Q: What does an ML model of a dielectric-dependent hybrid + spin-orbit coupling give for β-Al1.5Ga0.5O3/β-Al1.25In0.5Ga0.25O3 on β-Ga2O3(001) (remark: this method failed a lab check)?
A: The band offset CBM(β-Al$_{1.25}$In$_{0.5}$Ga$_{0.25}$O$_3$) − CBM(β-Al$_{1.5}$Ga$_{0.5}$O$_3$) is -0.80 eV.